Predictions of a model fitted to DFT for materials that may not exist (not simulated directly).

According to ML-r²SCAN+rVV10, CuZrSbO5 (P213) has a mean electron effective mass of 0.52 electron masses.
According to ML-r²SCAN+U, LaY3PdO8 (Pna21) has a mean electron effective mass of 6.9 electron masses.
According to ML-r²SCAN+rVV10, C$_8$H$_8$ClNO (Cc) has a mean electron effective mass of 5.3 electron masses.
At the ML-r²SCAN+rVV10 level, C$_6$H$_{18}$I$_6$N$_2$Pb (P2$_1$/c) shows a mean electron effective mass of 0.44 electron masses.
According to ML-r2SCAN, Nb2Pb(SeN3)4 (P21/c) has a mean electron effective mass of 1.80 electron masses.
At the ML-r²SCAN+rVV10 level, SrMgTe2 (P42/n) shows a mean electron effective mass of 0.48 electron masses.
According to ML-r²SCAN+rVV10, C$_{20}$H$_{14}$CdO$_{10}$ (P$\bar{1}$) has a mean electron effective mass of 7.1 electron masses.
At the ML-r²SCAN+rVV10 level, LiPH$_2$Se$_2$ (C2/m) shows a mean electron effective mass of 0.48 electron masses.
At the ML-r²SCAN+rVV10 level, Fr$_3$PaSe$_4$ (Cmmm) shows a mean electron effective mass of 6.8 electron masses.
At the ML-r²SCAN+U level, SrMn(MoO3)2 (R-3) shows a mean electron effective mass of 4.3 electron masses.
According to ML-r²SCAN+rVV10, Ag$_2$KTaTe$_4$ (I$\bar{4}$2m) has a mean electron effective mass of 0.86 electron masses.
At the ML-r2SCAN level, KP$_4$N$_7$ (Pnma) shows a mean electron effective mass of 0.97 electron masses.
At the ML-r²SCAN+U level, TiBa$_3$Sb$_2$(PO$_4$)$_6$ (P1) shows a mean electron effective mass of 22.2 electron masses.
At the ML-r2SCAN level, DyAsO$_4$ (I4$_1$/a) shows a mean electron effective mass of 0.50 electron masses.
According to ML-r²SCAN+rVV10, KYGeSe$_3$ (P2$_1$/m) has a mean electron effective mass of 0.41 electron masses.
At the ML-r²SCAN+rVV10 level, Cd$_3$TeSe$_2$ (Fdd2) shows a mean electron effective mass of 0.098 electron masses.
At the ML-r²SCAN+rVV10 level, RbIrH$_2$Cl$_8$ (P$\bar{1}$) shows a mean electron effective mass of 10.4 electron masses.
At the ML-r²SCAN+rVV10 level, C$_{12}$H$_{21}$BrO$_3$ (P$\bar{1}$) shows a mean electron effective mass of 7.7 electron masses.
According to ML-r²SCAN+rVV10, Ba$_2$HgTe$_2$ (P4/nmm) has a mean electron effective mass of 0.37 electron masses.
According to ML-r2SCAN, Bi$_6$ZnO$_4$(PO$_4$)$_4$ (P1) has a mean electron effective mass of 1.48 electron masses.
At the ML-r2SCAN level, Cs$_2$HNO$_4$·2H$_2$O (P2$_1$/c) shows a mean electron effective mass of 8.9 electron masses.
At the ML-r²SCAN+rVV10 level, Ge$_3$H$_{10}$Br$_3$ZnN (I$\bar{4}$) shows a mean electron effective mass of 0.72 electron masses.
At the ML-r2SCAN level, LiPCrO$_5$ (P$\bar{1}$) shows a mean electron effective mass of 2.10 electron masses.
At the ML-r2SCAN level, BiBS$_3$O$_{12}$ (C2/c) shows a mean electron effective mass of 3.5 electron masses.
According to ML-r²SCAN+rVV10, Ba$_5$Ga$_2$Se$_8$ (Cmce) has a mean electron effective mass of 0.64 electron masses.
At the ML-r2SCAN level, BaCeN$_2$ (P6$_3$/mmc) shows a mean electron effective mass of 0.96 electron masses.
At the ML-r²SCAN+rVV10 level, BeZnSn$_2$As$_4$ (I$\bar{4}$2m) shows a mean electron effective mass of 0.119 electron masses.
At the ML-r2SCAN level, Cs$_2$KAl$_3$F$_{12}$ (R$\bar{3}$m) shows a mean electron effective mass of 0.51 electron masses.
According to ML-r²SCAN+U, Fe2P2S7 (P21/c) has a mean electron effective mass of 8.8 electron masses.
According to ML-r2SCAN, PbFeAsO$_5$ (P3$_1$) has a mean electron effective mass of 21.3 electron masses.
According to ML-r²SCAN+U, TiSn$_2$V$_3$(AsO$_4$)$_6$ (P1) has a mean electron effective mass of 25.0 electron masses.
At the ML-r2SCAN level, SrSc$_2$Si$_3$O$_{10}$ (P2$_1$/m) shows a mean electron effective mass of 13.9 electron masses.